RaVF7 (space group P21/m, #11) by ML-r²SCAN => average ħω_LO 32.8 meV
Mg3TeO6 (magnesium orthotellurate) (space group R-3, #148) by ML-r²SCAN => average ħω_LO 77.4 meV
YB2HCl5F5 (space group C2) by ML-r²SCAN => average ħω_LO 46.5 meV
Be2PbO4 (space group Pbam, #55) by ML-r²SCAN => average ħω_LO 71.6 meV
Ba2BiInO6 (space group P21/c, #14) by ML-r²SCAN => average ħω_LO 48.8 meV
LiLaO2 (space group P21/c, #14) by ML-r²SCAN => average ħω_LO 64.7 meV
Li2TiTeO6 (space group R3) by ML-r²SCAN => average ħω_LO 83.4 meV
Li2MgGeTe4 (space group I-4, #82) by ML-r2SCAN+rVV10 and r2SCAN => average ħω_LO 31.0 meV
Cs2Se (cesium selenide) (space group Fm-3m, #225) by ML-r2SCAN+rVV10 and r2SCAN => average ħω_LO 15.9 meV
MgBaSnO4 (space group Imma, #74) by ML-r²SCAN => average ħω_LO 56.7 meV
BaTb2CaO5 (space group Pnma, #62) by ML-r²SCAN => average ħω_LO 59.1 meV
AgHg3NdS5 (space group P1, #1) by ML-r²SCAN => average ħω_LO 21.6 meV